Approximate values: calculated results with some random noise added.

[approximate HSE06] The metastable (2-/-) CTL below the CBM for In on Ga's site next to interstitial O in beta-Ga2O3 (C2/m) is about 1.13 eV.
The approximate HSE06 prediction for the metastable (2-/-) CTL below the CBM of hafnium-site strontium adjacent to hafnium-site silicon in baddeleyite-type hafnium dioxide is about 4.1 eV.
In the case of oxygen-site nitrogen adjacent to oxygen-site carbon in alpha-quartz silicon(IV) oxide (P3₂21) (remark: C_O–N_O(-1) has rearranged away from the named sites; C_O–N_O(-1) may not be converged), the metastable (2-/-) CTL below the CBM from approximate HSE06 is 0.97 eV.
In this work, the metastable (4-/3-) CTL below the CBM for P on Si's site next to P on Si's site in HfSiO4 (I41/amd) (remark: some electrons of P_Si–P_Si(-4) may be the host's own; P_Si–P_Si(-4) may not be converged) at the approximate HSE06 level is 1.11 eV.
Entry for N on O's site next to a vacancy of Zn in wurtzite ZnO (P63mc) (remark: N_O–v_Zn can rearrange into a lower defect): approximate HSE06 metastable (-/0) CTL below the CBM = 0.13 eV.
At the approximate HSE06 level, the metastable (+/2+) CTL below the CBM for a native oxygen interstitial adjacent to a native oxygen interstitial in hexagonal lanthanum(III) oxide (P3̄m1) is 4.15 eV.
Approximate HSE06 puts the metastable (2-/-) CTL below the CBM for hafnium-site scandium adjacent to hafnium-site aluminum in orthorhombic HfO₂ (hafnium dioxide) (Pca2₁) at 5.32 eV.
For the metastable (2-/-) CTL below the CBM of the hydrogen interstitial adjacent to zirconium-site lanthanum in monoclinic zirconium oxide, approximate HSE06 yields 1.3 eV.
With the approximate HSE06 functional, the metastable (-/0) CTL below the CBM for La on Hf's site next to La on Hf's site in HfO2 (Pca21) works out to 4.95 eV.
For the hydrogen interstitial adjacent to hafnium-site lanthanum in monoclinic ordered Hf₀.₅Zr₀.₅O₂ (Pc, atomically ordered alloy), we find the approximate HSE06 metastable (-/0) CTL below the CBM to be 0.1 eV.
Density functional theory with approximate HSE06 puts the metastable (2+/3+) CTL below the CBM for oxygen-site nitrogen in cubic scandium(III) oxide (Ia3̄) at about 4.6 eV.
Approximate HSE06 | Zn on Ga's site next to a vacancy of As in zinc-blende GaAs (F-43m) | metastable (0/+) CTL below the CBM | about 1.66 eV
The approximate HSE06 metastable (-/0) CTL below the CBM for a vacant gallium site adjacent to gallium-site magnesium in monoclinic gallia (remark: Mg_Ga–v_Ga(0) can rearrange into a lower defect; Mg_Ga–v_Ga(-1) has rearranged away from the named sites; Mg_Ga–v_Ga can rearrange into a lower defect) is 2.7 eV.
Using approximate HSE06, we find that the metastable (2-/-) CTL below the CBM for Ba on Hf's site next to Sc on Hf's site in monoclinic HfO2 (P21/c) (remark: the host may rearrange around Ba_Hf–Sc_Hf(-1)) is 4.1 eV.
Estimated metastable (-/0) CTL below the CBM for Al on Si's site next to interstitial H in ZrSiO4 (I41/amd) (approximate HSE06): about -0.16 eV.
System: Sn on In's site next to a vacancy of Ga in InGaZnO4 (P2/m, an ordered alloy) (remark: the host may rearrange around Sn_In–v_Ga(+1)); functional: approximate HSE06; metastable (0/+) CTL below the CBM: about 1.4 eV.
Within approximate HSE06, the metastable (6-/5-) CTL below the CBM for aluminum-site germanium adjacent to aluminum-site carbon in alpha-aluminium oxide (remark: C_Al–Ge_Al(-6) has rearranged away from the named sites; some electrons of C_Al–Ge_Al(-6) may be the host's own; C_Al–Ge_Al(-6) may not be converged) comes to 0.9 eV.
The approximate HSE06 result for the metastable (2-/-) CTL below the CBM of gallium-site calcium adjacent to oxygen-site carbon in beta-gallia is about 1.11 eV.
